formula	theory	areal energy density of the interface [J m-2]
LaNi3 on Ga2AsSb(110)	ML-DFT-r2SCAN	-0.89